formula, method, remark, unrelaxed work of separation [J/m²]
W/a-ZrO2, ML-r2SCAN, a learned potential made the glass, 3.20